Rough figures, taken from calculations and perturbed at random

According to approximate HSE06, Mg on Zr's site next to a vacancy of O in monoclinic ZrO2 has a depth of the -1/-2 level below the CBM of -0.06 eV.
According to approximate HSE06, Cl on the F site paired with a F vacancy with charge +1 in CaF2 (fluorite-type) has a migration energy (in all three dimensions) of 0.35 eV.
According to approximate HSE06, the F_O-V_Sr pair in tetragonal SrTiO3 (remark: sensitive to the host's soft mode; the perfect host can distort, which the reference lacks) has a binding energy (Fermi level at mid-gap) of 0.03 eV.
According to approximate HSE06, N substituting for O next to N in place of one O atom in litharge-type SnO has a binding energy (positive if they attract) (between neutral defects) of -0.74 eV.
According to approximate HSE06, Te on P's site next to a vacancy of P in zinc-blende GaP (remark: Te_P–v_P can rearrange into a lower defect; v_P can rearrange into a lower defect) has a binding energy for E_F pinned at mid-gap of 0.55 eV.
According to approximate HSE06, a complex of Nb in place of one W atom and P replacing a Se atom in bulk 2H-WSe2 has a (-1/-2) level measured from the valence band maximum of 0.69 eV.
At the approximate HSE06 level, the Cd_Zn-V_Zn pair in the -2 charge state in zinc-blende ZnSe shows a kinetic barrier to long-range diffusion (in all three dimensions) of 0.82 eV.
According to approximate r2SCAN, As(i)^+3 in quartz-type GeO2 has a long-range migration barrier (along [0 1 0]) of 0.83 eV.
According to approximate HSE06, Al on Ti's site next to Mg on Ti's site in anatase (TiO2) has a pair binding energy for a Fermi level at the conduction band's bottom of -0.25 eV.
According to approximate HSE06, a complex of the S_O substitutional defect and a single Ge atom replacing Ga at nearest-neighbour separation in beta-Ga2O3 (C2/m) (remark: Ge_Ga–S_O(+5) may not be converged; the host may rearrange around Ge_Ga–S_O(+5)) has a transition level above valence band (+5/+3) of 1.03 eV.
At the approximate HSE06 level, H at an interstitial site adjacent to Si at a site normally held by Hf in zircon-type HfSiO4 shows a binding energy (positive if they attract) (Si_Hf(0) + H_i(+1) → Si_Hf–H_i(+1)) of 1.26 eV.
At the approximate HSE06 level, the first-neighbour pair formed by a single H interstitial and the N_i defect in wurtzite GaN shows a binding energy (positive if they attract) (H_i(+1) + N_i(-1) → H_i–N_i(0)) of 2.33 eV.
According to approximate HSE06, the nearest-neighbour configuration of one C atom in place of a host O atom and one Sn atom in place of a host Si atom in quartz (SiO2) (P3221) has a binding energy (positive if they attract) (C_O(0) + Sn_Si(0) → C_O–Sn_Si(0)) of 0.52 eV.
According to approximate HSE06, Fe_i in the 0 charge state in BAs (zinc-blende, unpaired electrons: 2) has an activation energy for migration (in all three dimensions) of 2.57 eV.
According to approximate HSE06, a nearest-neighbor pair of a V_Zn vacancy and the Zn vacancy in zincite (ZnO) (remark: v_Zn–v_Zn(-4) may not be converged) has a transition level above valence band (-3/-4) of 2.78 eV.
At the approximate HSE06 level, N on O's site next to Sr on La's site in rhombohedral LaAlO3 (remark: N_O–Sr_La(+5) may not be converged) shows a ε(+5/+3) measured down from the conduction band edge of 5.02 eV.
At the approximate r2SCAN level, Ga interstitial in the +1 charge state in C (Fd-3m) (diamond-cubic) shows an energy barrier for diffusion (excluding formation) (along [0 1 1]) of 3.71 eV.
At the approximate HSE06 level, a single Zn atom replacing Ga with the In vacancy as its nearest neighbour in crystalline InGaZnO4, with Ga and Zn ordered in rows (remark: the host may rearrange around Zn_Ga–v_In(-1); Zn_Ga–v_In can rearrange into a lower defect) shows a thermodynamic -1/-3 level above the valence band of 1.71 eV.
According to approximate HSE06, Be on Ga's site next to Zn on Ga's site in CuAu-type InGaAs2 (an ordered alloy) has a binding energy (positive if they attract) (Fermi level at the conduction band's bottom) of -0.44 eV.
At the approximate HSE06 level, a complex of substitutional nitrogen on the oxygen sublattice and the yttrium vacancy in bixbyite Y2O3 shows an energy of the +2/+1 transition below the conduction band bottom of 3.58 eV.
According to approximate HSE06, interstitial Al atoms carrying total charge +3 in Sc2O3 (bixbyite) has a migration barrier (in all three dimensions) of 1.96 eV.
At the approximate HSE06 level, a vacancy left by a missing Si atom in the first coordination shell of the Si monovacancy in silicon shows an energy lowering upon pairing, v_Si(-1) + v_Si(0) → v_Si–v_Si(-1) of 1.83 eV.
At the approximate r2SCAN level, substitutional Pt on the Co sublattice diffusing with a Co vacancy in Co (P63/mmc) (hcp) shows a migration barrier (in all three dimensions) of 0.47 eV.
At the approximate r2SCAN level, vacancy-assisted Pt on Rh sites (with V_Rh) in Rh (fcc) shows a long-range migration barrier (in all three dimensions) of 1.91 eV.